Estimated by a model fitted to DFT

Q: What does ML-estimated HSE06 give for Ti substituting Zn and migrating via a Zn vacancy [-1] in ZnO (wurtzite)?
A: The energy barrier for diffusion (excluding formation) is 1.43 eV.

Q: What does surrogate r2SCAN give for Co_C with a neighbouring V_C with charge -1 in SiC in P63mc (4H)?
A: The migration barrier is 4.21 eV.

Q: What does surrogate r2SCAN give for Ti_int in charge state +2 in diamond?
A: The hopping barrier for long-range diffusion is 2.22 eV.

Q: What does ML-estimated r2SCAN give for Cd_Hf + V_Hf complex in charge state -6 in polar orthorhombic HfO2?
A: The migration barrier is 2.31 eV.

Task: estimate the ML-estimated HSE06 result for S interstitial in the 0 charge state in α-Al2O3.
Answer: energy barrier for diffusion (excluding formation) 1.51 eV

Q: What does surrogate HSE06 give for Ni(i) carrying total charge +1 in SiGe (ordered zinc-blende)?
A: The energy barrier for diffusion (excluding formation) is 0.34 eV.

Q: What does estimated r2SCAN give for vacancy-assisted Br on O sites (with V_O) carrying total charge +3 in Sc2O3 (bixbyite)?
A: The migration barrier is 2.24 eV.

Q: What does ML-predicted DFT (r2SCAN) give for vanadium interstitial migration in wurtzite beryllium monoxide in No. 186 (+2 charge state)?
A: The migration barrier is 2.05 eV.

Q: What does ML-estimated r2SCAN give for the +3 state of the Cl_As-V_As pair in GaAs (zinc-blende)?
A: The migration barrier is 2.35 eV.

Task: estimate the ML-estimated r2SCAN result for interstitial Ni with charge +2 in SrTiO3 in I4/mcm (tetragonal).
Answer: migration energy 1.94 eV

Task: estimate the ML-estimated r2SCAN result for Ru interstitial carrying total charge +2 in BN (zinc-blende).
Answer: diffusion barrier 3.04 eV

Q: What does ML-estimated HSE06 give for the +2 state of Se in interstitial configuration in La2O3 (hexagonal)?
A: The energy barrier for diffusion (excluding formation) is 1.3 eV.

Q: What does estimated r2SCAN give for S interstitial with charge +2 in InP in F-43m (zinc-blende)?
A: The migration barrier is 1.29 eV.

Task: estimate the ML-r2SCAN result for vacancy-mediated K_Ti (V_Ti partner) in rock-salt TiC.
Answer: migration barrier 5.04 eV

Q: What does ML-estimated r2SCAN give for the -1 state of the interstitial B atom in zinc-blende CdTe?
A: The migration barrier is 0.76 eV.

Task: estimate the ML-HSE06 result for Be migration by the vacancy mechanism in TiO2 in P42/mnm (rutile, on Ti's site, paired with a vacancy of Ti, charge -6).
Answer: kinetic barrier to long-range diffusion 1.4 eV